compound  symmetry  case  theory  remark  result
tetragonal CsPt3Pb3Au  I-42m  -  ML-r²SCAN  -  bulk modulus K 54 GPa
triclinic Zn6Cr2Ga3P3O24  P-1  interstitial zinc diffusion, ion charge: 2, path: the easiest  ML-HSE06 on a learned potential's paths  -  migration barrier 0.64 eV
triclinic Ag5Sn2F13  P-1  -  ML-HSE06  -  estimated VBM–CBM gap 2.70 eV
Rb2LiCaCl5  Cmc21  -  ML-r²SCAN and r²SCAN+rVV10  -  static k value 6.06
amorphous Ag61Ge30Te9 (at.%)  -  -  ML-r²SCAN+rVV10  a learned potential made the glass  Young's modulus E 50.3 GPa
triclinic RbNa2TaO4  P-1  -  ML-r²SCAN+rVV10  -  estimated VBM–CBM gap 4.46 eV
orthorhombic Ta14S5  Pnma  -  ML-PBEsol  -  ΔH_f -0.55 eV/atom
orthorhombic ScAl6Ga3Ni6  Pbcn  -  ML-r²SCAN  -  estimated VBM–CBM gap 0.00 eV